# Values estimated by a neural network for possibly hypothetical materials (not calculations)

monoclinic Ga9Ru2 (No. 14) / ML-DFT (r2SCAN) / ρ × λ (best axis) 24 ×10⁻¹⁶ Ω m²
Au2TiPd4Ge4 (Imm2) / ML-DFT (r2SCAN) / ρ × λ (best axis) 18 ×10⁻¹⁶ Ω m²